formula, theory, remark, formation energy [eV/atom]
amorphous As33Se67, ML-r²SCAN+D3, a learned potential made the glass, 0.00
a-Si0.28As0.24Sb0.06Se0.42, ML-r²SCAN+D3, a learned potential made the glass, -0.17
a-Ga0.04Si0.26Se0.5S0.2, ML-r²SCAN+D3, a learned potential made the glass, -0.41
amorphous Si80Sr20 oxynitride with 18% N, ML-DFT-r2SCAN, a learned potential made the glass, -2.62